Estimates, from a fitted model

Table. ML-estimated minimum direct gap [electron-volts].
HfPF: 1.6
P0.98N0.02: 1.6
AgRbBr2: 4.1
orthorhombic Ge4SeS3 [Pnma]: 1.5
Nb2RbAsS10: 2.2
Cd0.97Cu0.03O: 2.1
In0.84Te0.85Se0.15: 0.79
Au2S4O11: 3.1
Sb8Ni7S19: 1.2
orthorhombic HgO0.6Cl1.4 [Pnma]: 3.2
Ag2Ge0.97Mn0.03S3: 2.0
Gd0.6Y0.4AlO3: 6.5
Rh5RbS8: 1.0
BeTe0.97Se0.03: 3.4
trigonal Ti0.81Te0.05Se1.95 [P-3m1]: 0.38
HfSbIr: 1.9
AlAsS4: 3.0
CsBaPSe4: 2.7
Cd3S2I2: 2.9
SnGa6Te10: 1.2
Hg3Se2F2: 3.0
BiS0.72Se0.28I: 1.5
TlI2: 2.1
Sn4FeP4: 0.62